ML-DFT-r2SCAN predicts that orthorhombic As2 Mo2 V1(151) surface (space group Fdd2) has a surface formation energy of 1.64 J m⁻².
ML-r²SCAN with HSE06 band edges predicts that an Al antisite on the N site (Al(N)) in orthorhombic Al5 I1 Mg8 N10 (space group Imma) (remark: further charges may be stable) has a trap level E_t − E_v (0/-1) of 3.00 eV.